Estimates, from a fitted model

For each compound: ML-estimated Debye characteristic temperature [K]; ML-estimated average atomic volume [Å³ per atom]; ML-estimated bulk modulus [GPa]
Ca8Mn2CoN8 (space group No. 12): 434 15.98 90
TmCu4Zn: 297 14.60 112
TiCoPt: 343 13.86 220
LaNi2P1.32Ge0.68: 384 16.16 117
Sc0.72TiFeGa0.28O5: 583 11.36 175
Na3Zn2SbO6: 477 11.17 103
Zn3SiN: 356 13.93 96
La6RbTmS11: 264 25.0 64
ZrRh2: 330 16.00 205
Nb2GaN: 446 13.78 207
Zn0.3Sr2.7NiRhO6: 352 13.06 127
YbCa2Sb2: 224 31.2 42.9
Cu2SnSr: 241 21.9 55
Co4OY: 376 12.80 149
BiBr4Na3O10: 235 16.19 29.7
ZrB: 601 13.51 175
HfAlNi1.75Sm0.25: 321 15.58 135
YCdNi: 257 20.1 78
LaCuSbO (space group P4/nmm): 261 19.67 83
Al9BaS2: 392 20.6 63
Cr0.7Ru0.3 (space group No. 229): 476 12.66 225
CuIr2Te3.5S0.5 (space group No. 164): 168 22.1 77
EuNi2Ga: 246 17.69 75
SrCo2 (space group No. 227): 242 17.79 76
TaFeCoGe: 323 13.02 215
V0.11Ta0.89: 252 17.67 194
Ca2PtP3: 333 20.1 81
Tb2Mg3Cu9P7: 345 15.35 97
HfPd2In0.2Zn0.8: 228 16.27 154
AlB2Mo5: 502 12.77 263
BF: 212 14.38 5.1
IrMg2Ti (space group No. 123): 311 17.03 101